Surrogate-model predictions

estimated r2SCAN+rVV10 predicts that P4/mbm KAlF4(001) on P42/mnm MnF2(100) has an ideal work of separation (W_sep) of 0.21 J/m².
estimated r2SCAN+rVV10 predicts that Fm-3m Al(110) on Pm-3m Fe4N(110) has an ideal work of separation (W_sep) of 4.63 J/m².
estimated r2SCAN+rVV10 gives Tc(0001)/Pd₂Ge(101̄0) an ideal work of separation (W_sep) of 3.58 J/m².
estimated r2SCAN+rVV10 predicts that TaRu(110)/Cr₂AlC(0001) has an ideal work of separation (W_sep) of 5.38 J/m².
estimated r2SCAN+rVV10 gives Pt₆Si₅(001)/BaAg₂(011) an ideal work of separation (W_sep) of 1.92 J/m².
estimated r2SCAN+rVV10 gives FeSe₂(010)/rhombohedral GeTe(112̄0) an ideal work of separation (W_sep) of 0.51 J/m².
estimated r2SCAN+rVV10 gives tetragonal YSi₂(101)/GdTaO₄(001) (remark: this method failed a lab check: work of separation) an ideal work of separation (W_sep) of 1.14 J/m².
estimated r2SCAN+rVV10 gives VNi₃(001)/SrMoO₄(001) (remark: this method failed a lab check: work of separation) an ideal work of separation (W_sep) of 1.84 J/m².
estimated r2SCAN+rVV10 gives LuIr₂(111)/TaBO₄(110) (remark: this method failed a lab check: work of separation) an ideal work of separation (W_sep) of 2.74 J/m².
estimated r2SCAN+rVV10 gives Cu₂ZnSnS₄(100)/Cs₂TeBr₆(100) an ideal work of separation (W_sep) of 0.18 J/m².
estimated r2SCAN+rVV10 gives Au(111)/TaRuSb(100) (remark: this method failed a lab check: work of separation) an ideal work of separation (W_sep) of 2.52 J/m².
estimated r2SCAN+rVV10 gives Pbcn W2C(111) on Fm-3m Rb2PtCl6(100) (remark: this method failed a lab check: work of separation) an ideal work of separation (W_sep) of 1.12 J/m².
estimated r2SCAN+rVV10 predicts that AuSn(0001)/TiSi₂(010) [Fddd] has an ideal work of separation (W_sep) of 2.34 J/m².
estimated r2SCAN+rVV10 predicts that HoRh(110)/BaAg₅(101̄0) has an ideal work of separation (W_sep) of 1.95 J/m².
estimated r2SCAN+rVV10 gives I4/mcm Co2B(110) on Fm-3m HoTe(100) an ideal work of separation (W_sep) of 2.54 J/m².
estimated r2SCAN+rVV10 gives Fd-3m Ge(111) on Fm-3m Li2Te(111) an ideal work of separation (W_sep) of 0.65 J/m².